ML estimates for possibly hypothetical materials.

formula	space group	system	functional	remark	result
Ba$_2$O$_2$	C2/m	S dopant on an O site	ML-HSE06	further charges may be stable	donor level (+1/0) above E$_v$ 0.49 eV
Ru$_3$Pb/a-HfO$_2$ stack	-	-	ML-r2SCAN	a learned potential made the glass; this method failed a lab check	effective work function of the metal on the dielectric 4.30 eV
Cs$_2$PuP$_2$O$_7$	Fmm2	-	ML-r2SCAN+rVV10	-	hole effective mass 30.2 m_e
PdSe$_5$	P2$_1$/m	(001) facet	ML-r2SCAN+rVV10	-	WF 5.06 eV